Pd hopping between interstitial positions in Rh<sub>2</sub>Pd<sub>21</sub>Co<sub>7</sub>Zn [P-6m2, #187] (path: the easiest) was studied in ML-r2SCAN on a learned potential's paths, where its E<sub>mig</sub> equals 0.38 eV.

Within ML-r2SCAN on a learned potential's paths, migration of the B vacancy in Fe<sub>8</sub>Ga<sub>3</sub>Zn<sub>6</sub>SiB<sub>2</sub> [P4mm, #99] (path: the easiest) is found to have an E<sub>mig</sub> of 1.89 eV.

Within ML-r2SCAN on a learned potential's paths, Mg migration by the interstitial mechanism in Mg9Sn2Ge4 [R-3m] (path: the easiest) is found to have an E<sub>mig</sub> of 0.46 eV.

Be hopping between interstitial positions in zinc blende BeO (ion charge: 2, path: the easiest) was studied in ML-HSE06 on a learned potential's paths, where its E<sub>mig</sub> equals 0.58 eV.

Within ML-r2SCAN on a learned potential's paths, Ge hopping between interstitial positions in Cu<sub>2</sub>La<sub>3</sub>Ge<sub>3</sub> [Cmcm, #63] (path: the easiest) is found to have an E<sub>mig</sub> of 0.67 eV.

Within ML-r2SCAN+rVV10 on a learned potential's paths, migration of the Sn vacancy in Sn<sub>7</sub>MgS<sub>8</sub> [Amm2, #38] (ion charge: 2, path: the easiest) is found to have an E<sub>mig</sub> of 0.86 eV.

Within ML-r2SCAN+U on a learned potential's paths, migration of the Mg vacancy in MoMgO<sub>4</sub> [P2/c, #13] (ion charge: 2, path: the easiest) is found to have an E<sub>mig</sub> of 1.62 eV.

H migration by the vacancy mechanism in U3O8(OH)2 [P-1] (charge: 1, path: the easiest) was studied in ML-r2SCAN on a learned potential's paths, where its E<sub>mig</sub> equals 1.24 eV.

Migration of the Al vacancy in Al<sub>7</sub>BN<sub>8</sub> [Cm, #8] (ion charge: 3, path: the easiest) was studied in ML-r2SCAN on a learned potential's paths, where its E<sub>mig</sub> equals 1.90 eV.

Migration of the Mg vacancy in FeMg<sub>3</sub>O<sub>4</sub> [C2/m, #12] (ion charge: 3, path: the easiest) was studied in ML-HSE06 on a learned potential's paths, where its E<sub>mig</sub> equals 1.55 eV.

O migration by the vacancy mechanism in Gd9BiRh2O18 [Fmmm] (charge: -2, path: the easiest) was studied in ML-r2SCAN on a learned potential's paths, where its E<sub>mig</sub> equals 0.93 eV.

Vanadium hopping between interstitial positions in VSO<sub>4</sub>F [P2<sub>1</sub>/m, #11] (ion charge: 1, path: the easiest) was studied in ML-HSE06 on a learned potential's paths, where its E<sub>mig</sub> equals 1.31 eV.

Within ML-HSE06 on a learned potential's paths, Bi hopping between interstitial positions in Bi<sub>2</sub>Te<sub>2</sub>Se [P31c, #159] (ion charge: 3, path: the easiest) is found to have an E<sub>mig</sub> of 1.06 eV.

Migration of the As vacancy in ordered Ca<sub>3</sub>Al<sub>0.5</sub>Ga<sub>1.5</sub>As<sub>4</sub> [R-3, #148] (ion charge: -3, path: the easiest) was studied in ML-HSE06 on a learned potential's paths, where its E<sub>mig</sub> equals 0.91 eV.

Within ML-r2SCAN on a learned potential's paths, Mn migration by the interstitial mechanism in Mn2Hf7O16 [R-3] (charge: 2, path: the easiest) is found to have an E<sub>mig</sub> of 1.68 eV.

Within ML-r2SCAN on a learned potential's paths, Au hopping between interstitial positions in SnAu [P6<sub>3</sub>/mmc, #194] (path: the easiest) is found to have an E<sub>mig</sub> of 0.40 eV.

Te hopping between interstitial positions in AlZn<sub>2</sub>PTe<sub>2</sub> [P2/m, #10] (ion charge: 2, path: the easiest) was studied in ML-r2SCAN+rVV10 on a learned potential's paths, where its E<sub>mig</sub> equals 0.34 eV.

Within ML-HSE06 on a learned potential's paths, Se hopping between interstitial positions in ordered HgTe<sub>0.25</sub>Se<sub>0.75</sub> [P-43m, #215] (path: the easiest) is found to have an E<sub>mig</sub> of 0.29 eV.

Migration of the Ti vacancy in RhCo<sub>2</sub>Ti<sub>8</sub> [C2/m, #12] (path: the easiest) was studied in ML-r2SCAN on a learned potential's paths, where its E<sub>mig</sub> equals 0.51 eV.

Cd migration by the vacancy mechanism in CdSiO3 [C2/c] (charge: 2, path: the easiest) was studied in ML-r2SCAN on a learned potential's paths, where its E<sub>mig</sub> equals 1.05 eV.

Within ML-r2SCAN on a learned potential's paths, Zn hopping between interstitial positions in HfZn<sub>2</sub>O<sub>4</sub> [P4<sub>1</sub>22, #91] (ion charge: 2, path: the easiest) is found to have an E<sub>mig</sub> of 0.29 eV.

H hopping between interstitial positions in RuK<sub>2</sub>H<sub>6</sub> [Fm-3m, #225] (path: the easiest) was studied in ML-r2SCAN+rVV10 on a learned potential's paths, where its E<sub>mig</sub> equals 0.47 eV.

Cu hopping between interstitial positions in SnCu<sub>4</sub>P<sub>10</sub> [R3m, #160] (ion charge: 1, path: the easiest) was studied in ML-r2SCAN on a learned potential's paths, where its E<sub>mig</sub> equals 0.70 eV.

Si hopping between interstitial positions in NiSi<sub>2</sub> [Cmcm, #63] (path: the easiest) was studied in ML-r2SCAN on a learned potential's paths, where its E<sub>mig</sub> equals 0.52 eV.